Estimates for ideal, clean interfaces

film of fluorite-type PtIn2(111) on trigonal Co2AlSi2(0001) by surrogate r2SCAN+rVV10 → work of interfacial separation 1.7 J/m²
film of rhombohedral RbHoS2(0001) on rhombohedral RbNdS2(0001) by surrogate r2SCAN+rVV10 → work of interfacial separation 1.2 J/m²
Pm-3m ErMg(110) on P4/mbm RbAlF4(100) by surrogate r2SCAN+rVV10 (remark: this method failed a lab check: work of separation) → work of interfacial separation 1 J/m²
film of hexagonal Pd2Ge(10-10) on orthorhombic RuB2(100) by surrogate r2SCAN+rVV10 → work of interfacial separation 3.2 J/m²
Si-ended V3Si(111) (A15 type)–Pd(001) interface by surrogate r2SCAN+rVV10 (remark: this method has passed no lab check, and failed one on pairs that react) → work of separation (WoS) 4.6 J/m²
Ba(110) on GeO2(110) (rutile structure) by surrogate r2SCAN+rVV10 (remark: this method failed a lab check: a work of adhesion's change between two substrates) → work of separation (WoS) 2.1 J/m²
Cmcm CrB(021) on R-3m RbSmSe2(10-14) by surrogate r2SCAN+rVV10 (remark: this method failed a lab check: work of separation) → work of interfacial separation 1.9 J/m²
film of monoclinic Ir4Si5(001) on orthorhombic Pt2Ge3(100) by surrogate r2SCAN+rVV10 → work of interfacial separation 3.5 J/m²
film of rutile RuO2(110) on C15 ScNi2(110) by surrogate r2SCAN+rVV10 → work of interfacial separation 4.3 J/m²
film of hexagonal CrSb(10-10) on rock-salt TbTe(100) by surrogate r2SCAN+rVV10 → work of interfacial separation 1 J/m²
film of C15 PrMg2(100) on tetragonal InGaAs2(001) [zincblende (100)] by surrogate r2SCAN+rVV10 (remark: this method failed a lab check: work of separation) → work of interfacial separation 2.5 J/m²
film of hexagonal TaB2(0001) on cubic HfN(100) by surrogate r2SCAN+rVV10 → work of interfacial separation 3.3 J/m²
film of orthorhombic BaMgF4(010) on tetragonal Ba2ZnN2(001) by surrogate r2SCAN+rVV10 → work of interfacial separation 0.7 J/m²
film of trigonal Cs2PtC2(11-20) on rhombohedral GaF3(01-12) by surrogate r2SCAN+rVV10 → work of interfacial separation 0.9 J/m²
film of tetragonal TaMoN(001) on hexagonal Zr(10-11) by surrogate r2SCAN+rVV10 → work of interfacial separation 3.4 J/m²
film of B2 VTc(110) on cubic SnF3(110) by surrogate r2SCAN+rVV10 (remark: this method failed a lab check: work of separation) → work of interfacial separation 2.1 J/m²
film of bcc V(111) on fcc Cu(100) by surrogate r2SCAN+rVV10 → work of interfacial separation 3.6 J/m²
film of tetragonal Pd4S(110) on cubic Cu3VS4(110) by surrogate r2SCAN+rVV10 (remark: this method failed a lab check: work of separation) → work of interfacial separation 1.9 J/m²
film of orthorhombic BiTi8O7(010) on bcc Li(100) by surrogate r2SCAN+rVV10 → work of interfacial separation 1.4 J/m²
film of hexagonal YCuO2(11-22) on tetragonal ZnGa2Te4(100) by surrogate r2SCAN+rVV10 → work of interfacial separation 1 J/m²
Fm-3m Pt(111) on R-3c InBO3(10-14) by surrogate r2SCAN+rVV10 (remark: this method failed a lab check: work of separation) → work of interfacial separation 1.2 J/m²
CuZn(110) on C(111) (diamond structure) by surrogate r2SCAN+rVV10 (remark: this method failed its lab check) → work of separation (WoS) 1.4 J/m²
film of orthorhombic CaCl2(010) on trigonal SrZn2As2(10-11) by surrogate r2SCAN+rVV10 → work of interfacial separation 0.4 J/m²
film of cubic NbO(100) on cubic GeTe(100) by surrogate r2SCAN+rVV10 (remark: this method failed a lab check: work of separation) → work of interfacial separation 2.4 J/m²